ML-r2SCAN predicts that InGaP₂ (110) contacted by NbCr₂ has an interfacial energy per unit area (γ_int) of 0.37 J/m².